Surrogate-model predictions for real and hypothetical materials

junction between KNbO3 and NaTa0.5Sb0.5O3 grown on Ba0.5Ca0.5ZrO3(001) / an ML model of a dielectric-dependent hybrid+SOC (remark: this method failed a lab check) / valence band offset (first layer relative to the second layer) 0.59 eV
amorphous Hf50Zr25Mg25 oxide / ML-r2SCAN+rVV10 (remark: a learned potential made the glass) / mass density ρm 7.28 g/cc
amorphous antimony-sulfur (27 at.% Sb and 73 at.% S) / ML-r²SCAN (remark: a learned potential made the glass) / static relative permittivity 14.4
GaNa9K6Sb3P3 (Cmcm, #63) / ML-r2SCAN+rVV10 / compression modulus 20.8 GPa